Values estimated by a neural network for real and hypothetical materials.

| crystal | space group | functional | E_form [eV/atom] |
|---|---|---|---|
| GaAu3O6 | C2/m, no. 12 | ML-r2SCAN+U | -0.62 |
| La2MgRh3P4 | P4/mmm, no. 123 | ML-r²SCAN | -1.17 |